Output of a DFT surrogate for known or invented materials (not calculations):

Within ML-r2SCAN, SrMgAl2In2 (P-3m1) is found to have a maximum plasma energy ħω_p of 6.79 eV.

Ni14PtGe (Amm2) was studied in ML-r2SCAN, where its maximum plasma energy ħω_p equals 4.62 eV.

Ca3Cu4Si4 (Immm) was studied in ML-r2SCAN, where its maximum plasma energy ħω_p equals 4.93 eV.

Within ML-r2SCAN, Sr2Rh3Bi4 (Fmmm) is found to have a maximum plasma energy ħω_p of 2.72 eV.

Within ML-r²SCAN+rVV10, Ba4NiCu2Zn (P-6m2) is found to have a maximum plasma energy ħω_p of 2.61 eV.

Within ML-r2SCAN, BaSrAuIn (Amm2) is found to have a maximum plasma energy ħω_p of 4.17 eV.

ScPd2Sn3 (C2/m) was studied in ML-r2SCAN, where its maximum plasma energy ħω_p equals 4.62 eV.

YbPdSi5 (P4/mmm) was studied in ML-r2SCAN, where its maximum plasma energy ħω_p equals 4.08 eV.

Sc3Hf4Zr (Pmm2) was studied in ML-r2SCAN, where its maximum plasma energy ħω_p equals 3.55 eV.

Within ML-r2SCAN, NiGeTe (P2_1/c) is found to have a maximum plasma energy ħω_p of 2.80 eV.

Within ML-r²SCAN+rVV10, LaTe3 (Cmcm) is found to have a maximum plasma energy ħω_p of 7.29 eV.

Within ML-r2SCAN, Hf4Nb2Al3C3 (C2/c) is found to have a maximum plasma energy ħω_p of 3.11 eV.

Y4HfMg5 (P4/mmm) was studied in ML-r2SCAN, where its maximum plasma energy ħω_p equals 2.84 eV.

Within ML-r2SCAN, ZrNiGe (Pnma) is found to have a maximum plasma energy ħω_p of 1.25 eV.

Ti2Nb2Ir (I4/mmm) was studied in ML-r2SCAN, where its maximum plasma energy ħω_p equals 5.58 eV.

Within ML-r2SCAN, CaIrSi2P (I4mm) is found to have a maximum plasma energy ħω_p of 4.05 eV.

Ag2NAu (P4/mmm) was studied in ML-r2SCAN, where its maximum plasma energy ħω_p equals 3.83 eV.

Ir2TcAl (P4/mmm) was studied in ML-r2SCAN, where its maximum plasma energy ħω_p equals 6.27 eV.

Sr5Sn8Bi2As4 (P-6m2) was studied in ML-r²SCAN+rVV10, where its maximum plasma energy ħω_p equals 3.42 eV.

Within ML-r2SCAN, ordered Zr1.5Ti1.5GaPt (Pmmn) is found to have a maximum plasma energy ħω_p of 3.07 eV.

Within ML-r2SCAN, W3Ir11 (Amm2) is found to have a maximum plasma energy ħω_p of 4.67 eV.

Fe3Cr3Mo (P-1) was studied in ML-r2SCAN, where its maximum plasma energy ħω_p equals 2.91 eV.

Ir4Pt3 (I4/mmm) was studied in ML-r2SCAN, where its maximum plasma energy ħω_p equals 7.64 eV.

Within ML-r2SCAN, Ba5Co5Sb (P-6m2) is found to have a maximum plasma energy ħω_p of 1.88 eV.